Estimates, from a fitted model

Columns: ML-estimated volume modulus [GPa]; ML-estimated energy of formation [eV/atom]; ML-estimated Debye temperature [K]; ML-estimated highest optical mode frequency [cm⁻¹]; ML-estimated total thermal conductivity [W m⁻¹ K⁻¹]
ZrAsS = 114 -1.38 387 328 4.6
Sr₄ScNiO₁₉ = 61 -1.64 353 1009 1.4
BSe = 41.0 -0.39 341 1045 80
CsH₂SeNO₃ = 17.1 -0.97 191 2245 0.80
LuAlCo₂ = 138 -0.44 382 324 37
K₀.₉₉Na₁.₀₁MgC₂O₆ = 57 -2.14 477 1440 2.3
HfSc₂TeO₆ = 138 -3.13 420 745 2.7
P0.06PtN1.94 = 351 0.28 503 970 72
B2Pt2CBr = 104 -0.19 260 1385 13
ScH₃O₃ = 52 -2.08 519 3882 4.9
CN₂ = 86 0.44 751 2006 76
CsO₃Se = 17.5 -1.38 187 869 1.0
P2₁/c Sr₂ErOsO₆ = 148 -2.80 411 789 2.6
Fe₁.₉₅₅O₃P₀.₀₀₅₄V₀.₀₂₁₆ = 208 -1.72 573 663 9
Eu₂Re₂O₇ = 185 -2.53 414 667 4.6
Be4Si1.8Mn0.2O9H2 = 89 -2.70 721 2261 7.6